Output of a DFT surrogate (not calculations).

ML-r2SCAN meta-GGA run on Mg₃Ga₅Pd₅Pt₅Rh₂ in Cmcm, No. 63 finished: density of states at the Fermi energy = 0.294 per eV per atom
ML-HSE06 hybrid DFT run on Co2(TeO3)F2 in Pnma finished: birefringence magnitude = 0.121
ML-r²SCAN+U run on CaLa2MoO6 in P1 finished: Debye temperature θD = 400 K
ML-r2SCAN meta-GGA run on In₃GeO₆ in Cmc2₁, No. 36, neutral O vacancy (V_O) finished: vacancy-induced change in total magnetic moment = -0.001 Bohr magnetons